A fitted model's guesses:

## La8Al3Si2Sn3 [Pm]
ML-DFT (r2SCAN) results
bulk modulus B: 56 GPa